## Nb<sub>3</sub>Cr<sub>3</sub>GaGe in Ia-3, no. 206
ML-r2SCAN, quasi-harmonic to first order results
direction-averaged linear expansion coefficient α<sub>L</sub>(300 K) computed with the r2SCAN functional: 9 ×10⁻⁶ K⁻¹